Q: What does ML-r2SCAN meta-GGA give for a neutral vacancy on the scandium sublattice in N₂Sc₁₃ (space group P1̄, No. 2) (Sc-rich)?
A: The E_form is 2.04 eV.

Q: What does ML-r2SCAN meta-GGA give for the Ru₂Si/AlP(110) interface?
A: The energy per unit interface area is 0.84 J/m².